- Si (110) (Fd-3m) on Mg2Ge (110) (Fm-3m): ML-r2SCAN+rVV10 with HSE06 band edges valence band discontinuity ΔEv (positive if higher in Si) -0.20 eV
- MgTa2O6 (100) (P42/mnm) on SrCaGe (100) (Pnma): ML-r2SCAN+rVV10 with HSE06 band edges valence band discontinuity ΔEv (positive if higher in MgTa2O6) -4.19 eV
- P-3m1 SrMg2Sb2(0001) on Imma MgB7(011): ML-r2SCAN+rVV10 with HSE06 band edges valence band discontinuity ΔEv (positive if higher in SrMg2Sb2) 0.37 eV
- Ba3Nb2O8 (0001) (R-3m) on TiO2 (110) (P42/mnm), fit 3: ML-r2SCAN+rVV10 with HSE06 band edges valence band discontinuity ΔEv (positive if higher in Ba3Nb2O8) 1.72 eV
- BaMg2P2 (10-11) (P-3m1) on SrNb2O6 (010) (P21/c): ML-r2SCAN+rVV10 with HSE06 band edges valence band discontinuity ΔEv (positive if higher in BaMg2P2) 3.54 eV
- Ca4As2O (001) (I4/mmm) on Y2SiO5 (10-1) (C2/c): ML-r2SCAN+rVV10 with HSE06 band edges valence band discontinuity ΔEv (positive if higher in Ca4As2O) 4.03 eV
- P21/c La2Si2O7(001) on Fm-3m ZrO2(111): ML-r2SCAN+rVV10 with HSE06 band edges valence band discontinuity ΔEv (positive if higher in La2Si2O7) -0.33 eV
- SrMoO4 (001) (I41/a) on LaN (100) (Fm-3m), fit 2: ML-r2SCAN+rVV10 with HSE06 band edges valence band discontinuity ΔEv (positive if higher in SrMoO4) -4.06 eV